Machine-learning estimates, not calculations

Formula	Space group	System	Method	Result
ZnTe	F-43m	copper migration by the vacancy mechanism, zinc-blende, on Zn's site, paired with a vacancy of Zn, charge -3	estimated r2SCAN	hopping barrier for long-range diffusion 1.33 eV
ZrSiO4	I41/amd	interstitial Ge atoms in charge state +4, zircon-type	ML-HSE06	migration enthalpy 1.24 eV
sapphire (Al2O3)	-	Mg_Al-Nb_Al complex	estimated HSE06	binding energy of the 0 complex 0.56 eV
fluorite CaF2	-	complex of lutetium on the calcium site and a cobalt interstitial	ML-estimated HSE06	fixed-charge binding energy (q = +1) 0.27 eV
monoclinic ZrO2	P21/c	Al on Zr's site next to Ba on Zr's site	ML-HSE06	pair binding energy (Al_Zr(-1) + Ba_Zr(0) → Al_Zr–Ba_Zr(-1)) 1.89 eV
Si2N2O	Cmc21	W on the Si sublattice next to As substituting for N	ML-HSE06	binding energy (positive if they attract) (As_N(0) + W_Si(0) → As_N–W_Si(0)) 0.9 eV
tetragonal SrTiO3	-	Re at a Sr site beside Lu at a Ti site	estimated HSE06	binding energy (positive if they attract) (Fermi level at the host's own trapped hole's level) 0.34 eV
monoclinic HfO2	P21/c	Cr interstitial as a nearest neighbour of the C-on-Hf substitution	estimated HSE06	binding energy (positive if they attract) (C_Hf(-1) + Cr_i(0) → C_Hf–Cr_i(-1)) 2.75 eV